Properties predicted by machine learning for materials that may not exist.

| crystal | space group | theory | bulk elastic modulus [GPa] |
|---|---|---|---|
| P4O6Se4 | I-4c2 | ML-r2SCAN+D4 | 9.8 |